Surrogate-model predictions for real and hypothetical materials

Within ML-r²SCAN, Ta3Cu3H4C2N10 in Pm is found to have a total (electronic + ionic) dielectric constant of 15.2.
Within ML-r²SCAN, amorphous Si64Zr17As11Ti8 oxide (remark: a learned potential made the glass) is found to have a static dielectric constant of 6.19.
Within ML-r2SCAN+rVV10, H33C21N3Cl2 in P2_1/c is found to have a modulus of elasticity in shear of 5.3 GPa.
Within ML-r2SCAN with HSE06 band edges, V3Sb on 3C-SiC(110) (remark: this method failed a lab check) is found to have a φ_Bn of 0.34 eV.
Ge migration by the interstitial mechanism in CoPdGe in P4/nmm (path: the easiest) was studied in ML-r2SCAN on a learned potential's paths, where its diffusion barrier equals 0.65 eV.
CaFeTe2 in Pm was studied in ML-r2SCAN+rVV10, where its total (electronic + ionic) dielectric constant equals 17.1.
Within ML-r2SCAN+rVV10, Pm-3m CsAu(110) on P-3m1 Rb2PtC2(11-20) (remark: this method failed a lab check) is found to have a work of separation per unit area of 0.53 J/m^2.
Within ML-r²SCAN, RuSi/a-Al2O3 (remark: a learned potential made the glass) is found to have a work of separation W_sep without relaxation of 1.12 J/m^2.
Within ML-r²SCAN, ScZrN2 in P4/nmm is found to have a free-carrier plasma frequency of 5.87 eV.
Within ML-r²SCAN, the SrAgCuSiTe4 (101) surface in I-4 is found to have an ionization potential of 4.33 eV.
Within ML-r2SCAN+rVV10, P63/mmc Hf(10-10) on P3121 BaZnO2(0001) (remark: this method failed a lab check) is found to have a work of separation per unit area of 3.51 J/m^2.
Within ML-r2SCAN+rVV10 with HSE06 band edges, Ni(111) on BaWO4(001) (scheelite structure) is found to have a φ_Bn of 2.07 eV.
Sb(0001) on Hf-ended SrHfO3(101) (orthorhombic perovskite structure) was studied in ML-r2SCAN+rVV10 with HSE06 band edges, where its φ_Bn equals 3.44 eV.
Within ML-r2SCAN+rVV10, CoAl(110) on MoC(10−10) (tungsten carbide structure) (remark: this method failed a lab check) is found to have an interface separation energy of 4.47 J/m^2.
Within ML-r²SCAN, amorphous Fe72B22Ta6 (remark: a learned potential made the glass) is found to have a formation energy E_f of 0.01 eV/atom.
CoHf3Se6 in R-3 was studied in ML-r²SCAN, where its free-carrier plasma frequency equals 2.11 eV.
Ta(110) on top of Si2N2O(110) was studied in ML-r2SCAN+rVV10 (remark: this method failed a lab check), where its work of separation per unit area equals 2.70 J/m^2.
Within ML-r2SCAN+rVV10, La3PN in Pnma is found to have a predicted electronic band gap of 0.00 eV.
KTi4Pt3S3F22 in Imm2 was studied in ML-HSE06, where its ε_∞ equals 3.09.
Within ML-r²SCAN, amorphous SiS (atomic ratio Si:S = 6:94) (remark: a learned potential made the glass) is found to have a static dielectric constant of 4.51.
Within ML-r2SCAN+rVV10 with HSE06 band edges, the AgAlS2(101)/AlInP2(001) [zincblende (100)] interface, lattice match 3 is found to have a VBM of the film relative to the substrate of -0.75 eV.
RuTe2(111) on top of LiO(11-20), lattice match 3 was studied in ML-r2SCAN+rVV10 (remark: this method failed a lab check), where its work of separation per unit area equals 1.00 J/m^2.
Within ML-r²SCAN, the Mn3Fe7Au2 (20-21) surface in P321 is found to have a WF of 4.19 eV.
Within ML-r2SCAN+U, NiTi2O5 in Cmcm is found to have a modulus of elasticity in shear of 71 GPa.
a β-(AlxIn1−x)2O3 (x = 0.75)/β-AlxIn1−xGaO3 (x = 0.75) heterostructure grown on β-Al0.25In0.25Ga1.5O3(010) was studied in an ML model of a dielectric-dependent hybrid+SOC (remark: this method failed a lab check), where its VBM of the first layer relative to the second layer equals -0.27 eV.
Within ML-r2SCAN+rVV10, W2C(010) on top of LiF(100) (remark: this method failed a lab check) is found to have a work of separation per unit area of 0.70 J/m^2.
an Al0.125Ga0.875P0.5Sb0.5/Si1−xGex (x = 0.625) heterostructure grown on Si0.5Ge0.5(110) was studied in ML-HSE06+SOC (remark: this method failed a lab check), where its CBM of the second layer relative to the first layer equals 0.06 eV.
Within ML-r2SCAN with HSE06 band edges, Ta2B on SiGe(001) (remark: this method failed a lab check) is found to have a φ_Bn of 0.56 eV.
Within ML-r2SCAN+rVV10, 1L PtTe2 supported on Ru(0001) is found to have an ideal work of separation (unrelaxed) of 1.93 J/m^2.
Within ML-r²SCAN, TiAl on Ge(001) is found to have an interfacial energy γ of 0.44 J/m^2.
Within ML-r2SCAN+rVV10, 1L MoSSe (Se side down) supported on Pb(110) is found to have an ideal work of separation (unrelaxed) of 0.42 J/m^2.
Within ML-r2SCAN+rVV10, Pb2AcBr2F5 in P4/nmm is found to have a hole effective mass m_p* of 1.27 m0.